Machine-learning estimates, not calculations

crystal & space group & system & functional & result \\
\hline
wurtzite AlN & - & Ti_Al–Ga_N complex & estimated HSE06 & pair binding energy (neutral pair from neutral constituents, positive if bound) 1.68 eV \\
α-quartz SiO2 & P3221, #154 & Na_i–Nb_Si complex & estimated HSE06 & pair binding energy (neutral pair from neutral constituents, positive if bound) 2.95 eV \\
monoclinic HfO2 & - & Fe_i–Va_O complex & ML-HSE06 & pair binding energy (Va_O^{-1} + Fe_i^{0} -> (Va_O-Fe_i)^{-1}, positive if bound) 1.28 eV \\
ZnGaInO4 & P2/m, #10 & Va_In–Y_Zn complex, modeled as an ordered alloy & estimated HSE06 & pair binding energy (neutral pair from neutral constituents, positive if bound) 2.15 eV \\
monoclinic ZrO2 & P21/c, #14 & Mg_Zr–C_Zr complex & ML-HSE06 & pair binding energy (neutral pair from neutral constituents, positive if bound) 1.3 eV \\
α-Al2O3 & R-3c & Fe on Al's site next to interstitial F & surrogate HSE06 & pair binding energy (neutral pair from neutral constituents, positive if bound) 0.66 eV \\
molybdenite (MoS2) & P63/mmc, #194 & Re_Mo–Re_Mo complex & ML-estimated HSE06 & pair binding energy (Fermi level in the middle of the gap, positive if bound) -0.26 eV \\
diamond cubic Si & - & S_Si–Pd_Si complex & surrogate HSE06 & pair binding energy (Pd_Si^{-1} + S_Si^{+1} -> (Pd_Si-S_Si)^{0}, positive if bound) 1.72 eV \\
CuAu-type GaInAs2 & - & Zr_Ga–Al_In complex, modeled as an ordered alloy & ML-estimated HSE06 & pair binding energy (Fermi level at the valence band maximum, positive if bound) -0.01 eV \\
C & Fd-3m, #227 & K_i–Co_i complex & surrogate HSE06 & pair binding energy (Co_i^{+1} + K_i^{+1} -> (Co_i-K_i)^{+2}, positive if bound) -0.85 eV \\
4H-SiC & - & Pt_Si–Cr_Si complex & ML-estimated HSE06 & pair binding energy (Cr_Si^{-1} + Pt_Si^{-1} -> (Cr_Si-Pt_Si)^{-2}, positive if bound) 0.28 eV \\
zinc blende InP & - & Sn_In–Sc_In complex & surrogate HSE06 & pair binding energy (Sc_In^{0} + Sn_In^{+1} -> (Sc_In-Sn_In)^{+1}, positive if bound) -0.01 eV \\